Approximate values from a learned model for known or invented materials (not simulated directly):

| Crystal | Symmetry | Theory | Remark | Result |
|---|---|---|---|---|
| PtNiW(011) surface | No. 59 | ML-r²SCAN+rVV10 | - | WF 5.16 eV |
| LaGaO3–Sr0.5Ba0.5HfO3 heterointerface, strained to SrTiO3 (001) | - | an ML model of a dielectric-dependent hybrid + SOC | this method failed a lab check | valence band offset ΔEv (positive if lower in Ba0.5Sr0.5HfO3) 0.32 eV |
| ReW3FeCo3Cs8N14 | No. 1 | ML-HSE06 hybrid DFT | - | high-frequency dielectric constant ε∞ 4.78 |
| NbCaCs2O4F | No. 63 | ML-r2SCAN meta-GGA | - | B0 44.2 GPa |